| crystal | symmetry | system | method | remark | result |
|---|---|---|---|---|---|
| BaRh2Cu5 | Immm | (010) surface | ML-r²SCAN | - | work function 3.5 eV |
| RhAs | Pnma | (001) surface | ML-r2SCAN+rVV10 | - | surface energy 1.2 J/m2 |
| NaSb(PO4)2(110) surface | C2/m | from the bulk band edges | ML-r²SCAN | - | ionization energy 9.0 eV |
| amorphous La0.48Al0.29Te0.18Ta0.05O1.64 | - | - | ML-r²SCAN | a learned potential made the glass | formation energy -3.0 eV/atom |
| Rb3Gd2Mg3Be9F33 | P-42m | - | ML-r²SCAN | - | hole mass 29 m_e |
| ZnZrBi2 | C2/m | - | ML-r2SCAN+rVV10 | - | predicted band gap 0.0 eV |
| Pb3MgS4 | I4/mmm | - | ML-r2SCAN+rVV10 | - | predicted band gap 0.5 eV |
| Ac12Si5Se28 | P1 | - | ML-HSE06 | - | predicted band gap 2.4 eV |
| IrBe4 | I4/m | (211) surface | ML-r²SCAN | - | work function 4.7 eV |
| K4NdY3Te8 | R-3m | Y–Nd exchange defect, charge: 0 | ML-r2SCAN+rVV10 | - | energy to exchange two nearby atoms -0.1 eV |
| two-layer La2GeI2 slab | - | - | ML-r2SCAN+rVV10 | this method failed a lab check | work of separation 0.20 J/m² |
| LiCuF6 | P-1 | (01-1) surface, from the bulk band edges | ML-HSE06 | - | ionization energy 10.9 eV |
| amorphous Ge0.08As0.18Te0.1Se0.64 | - | - | ML-r2SCAN+rVV10 | a learned potential made the glass | density 4.5 g/cm³ |
| BaVF5(001) surface | P2_1/c | - | ML-r2SCAN+U | - | surface energy 0.5 J/m2 |
| amorphous N68La25Ga7 oxide | - | - | ML-r²SCAN | a learned potential made the glass | static dielectric constant 11 |
| ZrNbAlC | Imm2 | - | ML-r²SCAN | - | bulk modulus 159 GPa |
| NbRuSb | F-43m | point defect O(Sb), at the chemical potential limit most favorable to the defect | ML-r2SCAN with HSE06 band edges | further charges may be stable | formation energy with Fermi level in mid gap 6.0 eV |
| a-SiO2/a-HfO2 (oxide layer: 50% Ba + 50% Be) | - | - | ML-r²SCAN | a learned potential made the glass; this method failed a lab check; the HfO2 is largely crystalline | threshold shift -0.83 V |
| film of HfLa on a-HfSiO4, interfacial oxygen 4.5 nm⁻² | - | - | ML-r²SCAN | a learned potential made the glass; this method failed a lab check | effective work function 3.6 eV |
| two-layer NbCoCl3 slab | - | - | ML-r2SCAN+rVV10 | this method failed a lab check | work of separation 0.22 J/m² |
| yttrium metaborate | Ibam | point defect H(i) | an ML model of the study of a defect (r2SCAN, against HSE06's band edges) | further charges may be stable | defect's formation energy in mid-gap, under the growth that favours it 1.9 eV |
| Na4Co3Cu2Sn3S12(100) surface | P1 | - | ML-r²SCAN | - | surface energy 0.4 J/m2 |
| Ti (10-11)/single-layer Bi2Te3 | - | - | ML-r2SCAN+rVV10 with HSE06 band edges | this method failed a lab check | electron barrier -0.6 eV |
| Ga4B6O15 | R3 | - | ML-r²SCAN | - | hole mass 6 m_e |